Machine-learning estimates:

With ML-r2SCAN, quasi-harmonic to first order, we obtain for X1 phase yttrium monosilicate a mean linear thermal expansion at 300 K by r2SCAN of 7 10⁻⁶/K.
With ML-r2SCAN, quasi-harmonic to first order, we obtain for intermetallic Cu13In3 in #38 a mean linear thermal expansion at 300 K by r2SCAN of 18 10⁻⁶/K.
Calculations on palladium phosphide (Pd2P) in #189 with ML-r2SCAN yield a mean linear thermal expansion at 300 K of 16 ppm/K.
Calculations on intermetallic TiW7 in #229 with ML-r2SCAN yield a mean linear thermal expansion at 300 K of 5 ppm/K.
With ML-r2SCAN, quasi-harmonic to first order, we obtain for SrPd2Al3 in P6/mmm a mean linear thermal expansion at 300 K by r2SCAN of 13 10⁻⁶/K.
With ML-r2SCAN, quasi-harmonic to first order, we obtain for Ti2Mn8NbV2Ir8 in #63 a mean linear thermal expansion at 300 K by r2SCAN of 9 10⁻⁶/K.
Calculations on Gd3Ni2Si2N3 in #123 with ML-r2SCAN, quasi-harmonic to first order yield a mean linear thermal expansion at 300 K by r2SCAN of 9 10⁻⁶/K.
Calculations on intermetallic Sr3In11 in #71 with ML-r2SCAN+rVV10, quasi-harmonic to first order yield a mean linear thermal expansion at 300 K by r2SCAN of 20 10⁻⁶/K.
Calculations on intermetallic CdIn2SnHf4 in #223 with ML-r2SCAN+rVV10, quasi-harmonic to first order yield a mean linear thermal expansion at 300 K by r2SCAN of 9 10⁻⁶/K.
Calculations on strontium lutetium oxide (SrLu2O4) in #62 with ML-r2SCAN yield a mean linear thermal expansion at 300 K of 10 ppm/K.
With ML-r2SCAN, quasi-harmonic to first order, we obtain for Hf3Ge in P42/n a mean linear thermal expansion at 300 K by r2SCAN of 8 10⁻⁶/K.
With ML-r2SCAN, quasi-harmonic to first order, we obtain for intermetallic PtBe in #123 a mean linear thermal expansion at 300 K by r2SCAN of 9 10⁻⁶/K.